Estimates, from a fitted model

# ML-estimated resistivity [μΩ cm]; ML-estimated Debye temperature θ_D [K]
Hf2MnC [P6_3/mmc] 90, 340
Ba<sub>3</sub>Cd<sub>2</sub>Cu<sub>2</sub>Si<sub>4</sub> 66, 260
Cr<sub>2</sub>TbB<sub>2</sub> 64, 490
Ca<sub>3</sub>Ni<sub>4</sub>Ga<sub>13</sub> 26.6, 320
Mn<sub>3</sub>Se<sub>4</sub> 541, 220
H<sub>2</sub>W 35.0, 420
EuCr<sub>2</sub>P<sub>2</sub> 95, 320
Nb<sub>2</sub>In<sub>5</sub> 61, 290